IrO6SrY2 (space group No. 14) was studied in ML-r2SCAN, where its hole eff. mass equals 5.3 m_e.
Ba2F8Ge (space group No. 12) was studied in ML-r2SCAN+U, where its hole eff. mass equals 7.4 m_e.
Within ML-r2SCAN+U+rVV10, Cs3I5Ni (space group No. 2) is found to have a hole eff. mass of 4.0 m_e.
Within ML-r2SCAN, As2CdO9Sr3 (space group No. 14) is found to have a hole eff. mass of 6.4 m_e.
Mg3BiAs (space group P21/m) was studied in ML-r2SCAN+rVV10, where its hole eff. mass equals 0.39 m_e.
Within ML-r2SCAN+U, La2Mn9O27Sc4 (space group No. 188) is found to have a hole eff. mass of 7.1 m_e.
Within ML-r2SCAN+rVV10, LaSe3Tm (space group No. 63) is found to have a hole eff. mass of 0.59 m_e.
As2F16MgXe2 (space group No. 55) was studied in ML-r2SCAN+rVV10, where its hole eff. mass equals 10.5 m_e.